Ag3PSe4 (space group Pmn2_1, orthorhombic), Cl dopant on a Se site (Cl_Se), optimal growth conditions for forming the defect | ML-r2SCAN with HSE06 band edges (remark: further charges may be stable) | defect formation energy E^f for a mid-gap Fermi level: 1.06 eV
Pb2(SeO4)F2 (space group C2/c), interstitial Ag, in the growth that favours it most | ML-r2SCAN with HSE06 band edges (remark: further charges may be stable) | defect formation energy E^f for a mid-gap Fermi level: 1.60 eV
Pb2ZrTiO6 (space group R3m, rhombohedral), Zn dopant on a Zr site (Zn_Zr), optimal growth conditions for forming the defect | ML-r2SCAN with HSE06 band edges (remark: further charges may be stable) | defect formation energy E^f for a mid-gap Fermi level: -0.32 eV
InP (space group F-43m, cubic), Si dopant on an In site (Si_In), optimal growth conditions for forming the defect | ML-r2SCAN+rVV10 with HSE06 band edges (remark: further charges may be stable) | defect formation energy E^f for a mid-gap Fermi level: 0.11 eV
RbLaTeSe (space group R3m), La vacancy, in the growth that favours it most | ML-r2SCAN+rVV10 with HSE06 band edges (remark: further charges may be stable) | defect formation energy E^f for a mid-gap Fermi level: 2.33 eV
SrThS3 (space group Pnma, orthorhombic), S-site vacancy (V_S), optimal growth conditions for forming the defect | ML-r2SCAN with HSE06 band edges (remark: further charges may be stable) | defect formation energy E^f for a mid-gap Fermi level: 0.03 eV
MgS (space group Fm-3m, cubic), N dopant on a S site (N_S) | an ML model of the study of a defect (r2SCAN, against HSE06's band edges, with one trapped carrier's self-interaction removed) (remark: further charges may be stable) | defect formation energy E_f (E_F at midgap, most favorable chemical potentials): 1.16 eV
Cu2ZnGeS4 (space group I-42m, tetragonal), Pd dopant on a Ge site (Pd_Ge), optimal growth conditions for forming the defect | ML-r2SCAN with HSE06 band edges (remark: further charges may be stable) | defect formation energy E^f for a mid-gap Fermi level: 2.01 eV
ZnSe (space group F-43m, cubic), Ni interstitial (Ni_i) | an ML model of the study of a defect (r2SCAN, against HSE06's band edges) (remark: further charges may be stable) | defect formation energy E_f (E_F at midgap, most favorable chemical potentials): 1.89 eV
Ba2GeO4 (space group I4/mmm, tetragonal), B dopant on a Ge site (B_Ge) | an ML model of the study of a defect (r2SCAN, against HSE06's band edges, with one trapped carrier's self-interaction removed) (remark: further charges may be stable) | defect formation energy E_f (E_F at midgap, most favorable chemical potentials): 1.52 eV
ZnGeAsP (space group Cc), Pd on Zn's site, in the growth that favours it most | ML-r2SCAN with HSE06 band edges (remark: further charges may be stable) | defect formation energy E^f for a mid-gap Fermi level: 1.39 eV
AgCuCdSiTe4 (space group I-4, tetragonal), Pr dopant on a Cd site (Pr_Cd), optimal growth conditions for forming the defect | ML-r2SCAN+rVV10 with HSE06 band edges (remark: further charges may be stable) | defect formation energy E^f for a mid-gap Fermi level: 1.87 eV
Cu2Al2Te3S (space group C2), P on Al's site, in the growth that favours it most | ML-r2SCAN+rVV10 with HSE06 band edges (remark: further charges may be stable) | defect formation energy E^f for a mid-gap Fermi level: 2.29 eV
HoBiTe3 (space group R3m, rhombohedral), Ho-site vacancy (V_Ho), optimal growth conditions for forming the defect | ML-r2SCAN+rVV10 with HSE06 band edges (remark: further charges may be stable) | defect formation energy E^f for a mid-gap Fermi level: 0.22 eV
Ga7InO12 (space group P-1, triclinic), Ne interstitial (Ne_i) | an ML model of the study of a defect (r2SCAN, against HSE06's band edges) (remark: further charges may be stable) | defect formation energy E_f (E_F at midgap, most favorable chemical potentials): 2.15 eV
AgBe2InSe4 (space group I-4, tetragonal), Li dopant on a Be site (Li_Be) | an ML model of the study of a defect (r2SCAN, against HSE06's band edges) (remark: further charges may be stable) | defect formation energy E_f (E_F at midgap, most favorable chemical potentials): 0.06 eV